Q: What does ML-r2SCAN+rVV10 give for Si0.55Y0.45O0.213N1.041 glass (remark: a learned potential made the glass)?
A: The formation energy E_f is -1.79 eV/atom.

Q: What does ML-r2SCAN+rVV10 give for amorphous Pb31S22Te47 (remark: a learned potential made the glass)?
A: The formation energy E_f is -0.19 eV/atom.

Task: estimate the ML-r2SCAN+rVV10 result for amorphous In78Cr12Si10 oxide (remark: a learned potential made the glass).
Answer: formation energy E_f -2.03 eV/atom

Q: What does ML-r2SCAN+rVV10 give for amorphous W20S80 (remark: a learned potential made the glass)?
A: The formation energy E_f is -0.32 eV/atom.